ML estimates (not simulated directly).

Q: What does ML-DD-r2SCANH with spin-orbit coupling give for Cs(H2TeO3)(HTeO3) in P1?
A: The predicted band gap is 6.17 eV.